# Estimates from a network trained on simulations for real and hypothetical materials

Q: What does ML-r2SCAN+rVV10 give for the Pt$_{3}$Sn(111)/ZrO2-terminated BaZrO$_{3}$(001) interface (remark: this method failed a lab check)?
A: The ideal work of separation is 1.17 J m-2.

Task: estimate the ML-r2SCAN+rVV10 result for the Zn(0001)/Ti$_{5}$Si$_{3}$(10$\bar{1}$0) interface (remark: this method failed a lab check).
Answer: ideal work of separation 2.32 J m-2

Q: What does ML-r2SCAN+rVV10 give for CuZn(110) on IrSi(011) (MnP structure) (remark: this method failed a lab check)?
A: The ideal work of separation is 2.81 J m-2.

Q: What does ML-r2SCAN+rVV10 give for the AgMg(110)/LiF(110) interface (remark: this method failed a lab check)?
A: The ideal work of separation is 0.57 J m-2.

Task: estimate the ML-r2SCAN+rVV10 result for the Pb(001)/LiF(001) interface (remark: this method failed a lab check).
Answer: ideal work of separation 0.23 J m-2

Q: What does ML-r2SCAN+rVV10 give for the Pb(001)/LaScO$_{3}$(100) interface (remark: this method failed a lab check)?
A: The ideal work of separation is 0.55 J m-2.

Task: estimate the ML-r2SCAN+rVV10 result for the Pd(001)/HfN(110) interface (remark: this method failed a lab check).
Answer: ideal work of separation 4.21 J m-2

Task: estimate the ML-r2SCAN+rVV10 result for the W(110)/polar orthorhombic hafnia-structured ZrO$_{2}$(100) interface (remark: this method failed a lab check).
Answer: ideal work of separation 2.25 J m-2

Task: estimate the ML-r2SCAN+rVV10 result for the Na(110)/NbN(001) interface (remark: this method failed a lab check).
Answer: ideal work of separation 0.81 J m-2

Task: estimate the ML-r2SCAN+rVV10 result for the Bi(0001)/α-cristobalite-structured SiO$_{2}$(111) interface (remark: this method failed a lab check).
Answer: ideal work of separation 0.31 J m-2

Task: estimate the ML-r2SCAN+rVV10 result for the Al$_{3}$Sc(111)/Y$_{2}$SiO$_{5}$(001) interface (remark: this method failed a lab check).
Answer: ideal work of separation 1.08 J m-2

Q: What does ML-r2SCAN+rVV10 give for AgMg(110) on BaO(001) (rock salt structure) (remark: this method failed a lab check)?
A: The ideal work of separation is 0.72 J m-2.

Task: estimate the ML-r2SCAN+rVV10 result for Zn(0001) on Ta-ended Ta2N(10−11) (ε-Fe2N structure) (remark: this method failed a lab check).
Answer: ideal work of separation 3.40 J m-2

Q: What does ML-r2SCAN+rVV10 give for Pb(111) on CaTiO3(100) (orthorhombic perovskite structure) (remark: this method failed a lab check)?
A: The ideal work of separation is 0.48 J m-2.

Task: estimate the ML-r2SCAN+rVV10 result for the Ti(0001)/WO$_{3}$(010) interface (remark: this method failed a lab check).
Answer: ideal work of separation 4.01 J m-2

Task: estimate the ML-r2SCAN+rVV10 result for the Bi(0001)/polar orthorhombic hafnia-structured ZrO$_{2}$(100) interface (remark: this method failed a lab check).
Answer: ideal work of separation 0.37 J m-2